# Properties predicted by machine learning for known or invented materials

| crystal | theory | remark | Young's modulus [GPa] |
|---|---|---|---|
| amorphous As39Ge44Te17 | ML-r2SCAN+rVV10 | a learned potential made the glass | 39.9 |
| amorphous Fe36Co58B6 | ML-r2SCAN | a learned potential made the glass; the modulus is about 15% above a fully relaxed glass's | 158 |